Task: estimate the ML-r2SCAN+rVV10 result for CsMnO4·3H2O (P6_3mc, hexagonal) (remark: without LO-TO splitting).
Answer: highest zone-center phonon 3714 cm-1

Q: What does ML-r²SCAN give for CoK2CsS2 (I4/mmm, tetragonal) (remark: without LO-TO splitting)?
A: The highest zone-center phonon is 351 cm-1.

Q: What does ML-r²SCAN give for Nb3SbP6O24 (R3, rhombohedral) (remark: without LO-TO splitting)?
A: The highest zone-center phonon is 1258 cm-1.

Task: estimate the ML-PBEsol+U result for SnBe2O4 (R-3, rhombohedral) (remark: without LO-TO splitting).
Answer: highest zone-center phonon 902 cm-1

Q: What does ML-r2SCAN+rVV10 give for W4In2CaPd (I-4, tetragonal) (remark: without LO-TO splitting)?
A: The highest zone-center phonon is 270 cm-1.

Q: What does ML-r²SCAN give for ordered Hf0.125Ti0.875N (Fm-3m, cubic) (remark: without LO-TO splitting)?
A: The highest zone-center phonon is 629 cm-1.

Task: estimate the ML-r²SCAN result for V2Ca5AsHO12 (P-1, triclinic) (remark: without LO-TO splitting).
Answer: highest zone-center phonon 2236 cm-1

Q: What does ML-r2SCAN+rVV10 give for ordered Sr0.625Ca0.375Te (R-3m, rhombohedral) (remark: without LO-TO splitting)?
A: The highest zone-center phonon is 189 cm-1.

Task: estimate the ML-r²SCAN result for PrRa2O4Cl (P-1) (remark: without LO-TO splitting).
Answer: highest zone-center phonon 781 cm-1

Task: estimate the ML-r2SCAN+U result for Au2CoF8 (C2/m, monoclinic) (remark: without LO-TO splitting).
Answer: highest zone-center phonon 600 cm-1

Task: estimate the ML-r2SCAN+U result for SnMnGeO5 (P-1, triclinic) (remark: without LO-TO splitting).
Answer: highest zone-center phonon 841 cm-1

Q: What does ML-r²SCAN give for GeSi5 (Pbam, orthorhombic) (remark: without LO-TO splitting)?
A: The highest zone-center phonon is 507 cm-1.

Task: estimate the ML-r²SCAN result for Pt4Cr3 (R-3, rhombohedral) (remark: without LO-TO splitting).
Answer: highest zone-center phonon 233 cm-1

Q: What does ML-r2SCAN0 give for SrCF (C2/m, monoclinic) (remark: without LO-TO splitting)?
A: The highest zone-center phonon is 1908 cm-1.

Task: estimate the ML-r2SCAN+rVV10 result for RbTlI2 (I4/mcm, tetragonal) (remark: without LO-TO splitting).
Answer: highest zone-center phonon 110 cm-1

Task: estimate the ML-r2SCAN+rVV10 result for C11H10BrN3O (P-1, triclinic) (remark: without LO-TO splitting).
Answer: highest zone-center phonon 3249 cm-1

Task: estimate the ML-r2SCAN+U result for Hf2FeCaO6 (C2/c, monoclinic) (remark: without LO-TO splitting).
Answer: highest zone-center phonon 729 cm-1

Task: estimate the ML-r2SCAN+U result for SiGeO3 (P2/c) (remark: without LO-TO splitting).
Answer: highest zone-center phonon 1120 cm-1

Task: estimate the ML-r²SCAN result for Sr3Sn2O7 (I4/mmm) (remark: without LO-TO splitting).
Answer: highest zone-center phonon 740 cm-1

Q: What does ML-HSE give for Ba3Er4O9 (R32) (remark: without LO-TO splitting)?
A: The highest zone-center phonon is 697 cm-1.

Q: What does ML-r²SCAN give for RbGeF3 (R3m, rhombohedral) (remark: without LO-TO splitting)?
A: The highest zone-center phonon is 476 cm-1.

Task: estimate the ML-r²SCAN result for K5AsO4F2 (Amm2, orthorhombic) (remark: without LO-TO splitting).
Answer: highest zone-center phonon 761 cm-1

Task: estimate the ML-r²SCAN result for GaSnGd3S7 (P6_3, hexagonal) (remark: without LO-TO splitting).
Answer: highest zone-center phonon 368 cm-1

Q: What does ML-r2SCANh give for TiAl2O5 (P-4m2) (remark: without LO-TO splitting)?
A: The highest zone-center phonon is 889 cm-1.